Machine-learning estimates, not calculations

At the estimated r2SCAN+rVV10 level, a film of cubic Sc3InN(100) on rhombohedral Ti8C5(0001) shows a work of separation of 3.49 J/m².

At the estimated r2SCAN+rVV10 level, a film of cubic NbRuSb(110) on orthorhombic Ca2Ge(011) shows a work of separation of 1.75 J/m².

At the estimated r2SCAN+rVV10 level, I4/mmm SrGa4(101) on Pnma GeSe(100) (remark: this method failed a lab check: work of separation) shows a work of separation of 0.83 J/m².

At the estimated r2SCAN+rVV10 level, a film of cubic Ag(111) on trigonal Mg4Nb2O9(0001) (remark: this method failed a lab check: work of separation) shows a work of separation of 0.8 J/m².

At the estimated r2SCAN+rVV10 level, a film of cubic ScRh3(110) on cubic InTe(110) shows a work of separation of 2.6 J/m².

At the estimated r2SCAN+rVV10 level, Sr(111) on Si-ended RuSi(111) (caesium chloride structure) (remark: this method has passed no lab check, and failed one on pairs that react) shows a work of separation of 2.65 J/m².

According to estimated r2SCAN+rVV10, a film of tetragonal CoPt(001) on hexagonal TiB2(10-11) has a work of separation of 4.51 J/m².

At the estimated r2SCAN+rVV10 level, a film of orthorhombic BaPd(010) on tetragonal HfSiS(001) shows a work of separation of 0.8 J/m².

According to estimated r2SCAN+rVV10, a film of tetragonal MnGa(001) on tetragonal ZnSiAs2(100) (remark: this method failed a lab check: work of separation) has a work of separation of 2.17 J/m².

According to estimated r2SCAN+rVV10, a film of orthorhombic TaB(111) on rhombohedral PtCoO2(01-12) has a work of separation of 3.28 J/m².

According to estimated r2SCAN+rVV10, Im-3m W(111) on Cmcm TiSi2(021) has a work of separation of 4.69 J/m².

At the estimated r2SCAN+rVV10 level, a film of cubic NiSi2(111) on tetragonal HfSiO4(101) (remark: this method failed a lab check: work of separation) shows a work of separation of 1.02 J/m².

At the estimated r2SCAN+rVV10 level, Y(0001)/GaPO4(01−12) (berlinite structure) (remark: this method failed a lab check: a work of adhesion's change between two substrates) shows a work of separation of 2.79 J/m².

According to estimated r2SCAN+rVV10, I-42d AgAlSe2(103) on P63/mmc LiNbO2(0001) has a work of separation of 0.62 J/m².

At the estimated r2SCAN+rVV10 level, a film of rhombohedral As(0001) on tetragonal MgF2(100) (remark: this method failed a lab check: work of separation) shows a work of separation of 0.2 J/m².

According to estimated r2SCAN+rVV10, a film of hexagonal BaAgSb(0001) on rhombohedral Ba3V2O8(0001) has a work of separation of 0.74 J/m².

According to estimated r2SCAN+rVV10, Au(111)/Ta2C(0001) (anti-CdI2 structure) (remark: this method has passed no lab check, and failed one on pairs that react) has a work of separation of 4.14 J/m².

At the estimated r2SCAN+rVV10 level, a film of tetragonal Zr3Si(100) on cubic LuRh2(110) shows a work of separation of 4.46 J/m².

According to estimated r2SCAN+rVV10, P-62m CaP(10-10) on Cmce BaSiN2(010) has a work of separation of 1.23 J/m².

At the estimated r2SCAN+rVV10 level, Pm-3n Nb3Au(110) on C2/c Ta6S(10-1) shows a work of separation of 5.03 J/m².

At the estimated r2SCAN+rVV10 level, Sc(0001) on NaTaO3(010) (orthorhombic perovskite structure) (remark: this method failed a lab check: a work of adhesion's change between two substrates) shows a work of separation of 1.32 J/m².

According to estimated r2SCAN+rVV10, P6/mmm ThIr5(10-10) on Pnma CuSbS2(001) (remark: this method failed a lab check: work of separation) has a work of separation of 2.43 J/m².

At the estimated r2SCAN+rVV10 level, a film of tetragonal Pt2Si(101) on cubic RuAl(100) shows a work of separation of 3.81 J/m².

According to estimated r2SCAN+rVV10, a film of cubic Ba3SnO(110) on hexagonal LiO(0001) (remark: this method failed a lab check: work of separation) has a work of separation of 1.15 J/m².

According to estimated r2SCAN+rVV10, a film of monoclinic MoTe2(001) on orthorhombic V2C(110) has a work of separation of 2.09 J/m².

At the estimated r2SCAN+rVV10 level, a film of orthorhombic ZrSi2(010) on hexagonal MoN(10-10) shows a work of separation of 3.36 J/m².

According to estimated r2SCAN+rVV10, a film of tetragonal CaGeN2(110) on orthorhombic Ta3I7(001) has a work of separation of 0.28 J/m².

At the estimated r2SCAN+rVV10 level, a film of cubic Pt(110) on cubic BeSe(100) (remark: this method failed a lab check: work of separation) shows a work of separation of 2.27 J/m².

According to estimated r2SCAN+rVV10, R3m Sb2TeSe2(0001) on R-3m GaGeTe(0001) has a work of separation of 0.28 J/m².

According to estimated r2SCAN+rVV10, a film of hexagonal AlB2(10-12) on hexagonal Sr(10-10) has a work of separation of 2.11 J/m².

According to estimated r2SCAN+rVV10, R-3m BaTiF6(10-10) on Pnnm FeAs2(010) has a work of separation of 0.25 J/m².

According to estimated r2SCAN+rVV10, a film of hexagonal Co(10-11) on TiSi2(010) [Fddd] has a work of separation of 3.93 J/m².